Properties predicted by machine learning for materials that may not exist:

[ML-r2SCAN with HSE06 band edges] ZrNi/Ge(001) stack (remark: this method failed a lab check): n-type barrier height = 0.41 eV